Approximate values from a learned model for materials that may not exist (not first-principles results).

## Fr2Li2Al3FeF15 (space group P-1)
ML-r²SCAN+U results
estimated band gap with spin-orbit coupling: 3.62 eV